Approximate values: calculated results with some random noise added.

The predicted pair binding energy (positive = bound) for neutral defects for the complex formed by nitrogen-site oxygen and the nitrogen vacancy in c-BN (remark: O_N–v_N can rearrange into a lower defect; v_N can rearrange into a lower defect), using approximate HSE06, is about 3.2 eV.
Approximate HSE06 predicts the energy barrier for three-dimensional migration for migration of the N_C–V_C pair in 3C-SiC (#216, 2+ charge state, unpaired electrons: 1) to be about 4.71 eV.
In approximate r²SCAN, the charge-state transition level (-/3-) referenced to the VBM associated with the complex formed by silicon-site phosphorus and the oxygen vacancy in alpha-quartz SiO2 (remark: P_Si–v_O(-3) is lower with its parts further apart; P_Si–v_O(-3) may not be converged; at or just beyond a band edge in HSE06) is 6.2 eV.
The approximate r2SCAN+rVV10 with HSE06 band edges number for the p-type Schottky barrier height of a LaZn(100) [Pm-3m]/In2Se3(10-10) [P6_1] stack (remark: this method failed a lab check: a barrier's change between two metals on one substrate) is 1.04 eV.
For the shift in band alignment of Al0.5Ga0.5As with respect to GaAs for B in place of Al or Ga at the interface of Al0.5Ga0.5As on GaAs(001) (1.56×10¹⁴ per cm²), the approximate HSE06 value is about 0.0 eV.
Evaluating the CBO (top layer − the bottom layer) for a PbFI/MoTe2 van der Waals heterostructure with approximate r2SCAN+rVV10 with HSE06 band edges gives about -0.92 eV.
The charge-state transition level (2-/3-) under the CBM that approximate HSE06 assigns to the complex formed by silicon-site hafnium and silicon-site hafnium in β-Si3N4 (remark: some electrons of Hf_Si–Hf_Si(-3) may be the host's own) is about 0.13 eV.
Our approximate r²SCAN estimate of the metastable charge-state transition level (-/2-) referenced to the VBM for the complex formed by zirconium-site aluminum and zirconium-site scandium in baddeleyite (ZrO2) is 0.73 eV.
The approximate r²SCAN result for the solute segregation energy at the strongest trapping site of Ta with Pb in solid solution (700 K) is -0.36 eV.
We report the approximate r2SCAN+rVV10 ideal work of separation (W_sep) for a Fe3C(010) [Pnma]/MgTa2O6(101) [P4_2/mnm] stack (remark: this method failed a lab check: work of separation) as about 1.4 J m-2.
The Em in the (0 0 1) plane (upper bound) obtained with approximate r²SCAN for diffusion of interstitial fluorine in θ-Al2O3 (#12, 1- charge state) is 2.18 eV.
For reference, the approximate r2SCAN+rVV10 with HSE06 band edges VBO (film − the substrate) for the HfO2(110) [Fm-3m]/ZrCoBi(110) [F-43m] heterojunction is -3.85 eV.
For an interstitial chlorine atom at the interface of In0.5Ga0.5As grown on (001)-oriented InP (1.43×10¹⁴ per cm²) (remark: a nearly equal site gives another shift), we find the approximate HSE06 interstitial site energy in the bulk-like region of InP, referenced to the main interfacial site to be 0.56 eV.
The approximate HSE06 prediction for the interface segregation energy with respect to a bulk-like site in GaN of Se in place of N at the interface of Al0.25Ga0.75N on GaN(0001) (2.85×10¹⁴ per cm²) is about 0.0 eV.
